Output of a DFT surrogate for possibly hypothetical materials (not simulated directly):

According to ML-r²SCAN, HfNi2Si2 on AlN(0001) has a specific interface energy γ_i of 2.05 J m-2.

According to ML-r²SCAN, PdGe on diamond(001) has a specific interface energy γ_i of 4.37 J m-2.

According to ML-r²SCAN, the AuGa2/AlSb(110) interface has a specific interface energy γ_i of 0.53 J m-2.

At the ML-r²SCAN level, RhSn on Ga2AsSb(001) shows a specific interface energy γ_i of 0.68 J m-2.

According to ML-r²SCAN, the Au3In/AlP(001) interface has a specific interface energy γ_i of 0.51 J m-2.

At the ML-r²SCAN level, the Yb3Ge5/H-terminated diamond(110) interface shows a specific interface energy γ_i of 0.31 J m-2.

According to ML-r²SCAN, NbH2 on In2AsP(001) has a specific interface energy γ_i of 0.84 J m-2.

According to ML-r²SCAN, the TaNi2Ga/4H-SiC(000-1) interface has a specific interface energy γ_i of 1.68 J m-2.

At the ML-r²SCAN level, the TaB2/6H-SiC(000-1) interface shows a specific interface energy γ_i of 1.29 J m-2.

At the ML-r²SCAN level, the TaB2/AlN(000-1) interface shows a specific interface energy γ_i of 1.58 J m-2.

According to ML-r²SCAN, Sr5Ge3 on AlP(110) has a specific interface energy γ_i of 0.15 J m-2.

According to ML-r²SCAN, ZrGe on AlN(10-10) has a specific interface energy γ_i of 2.08 J m-2.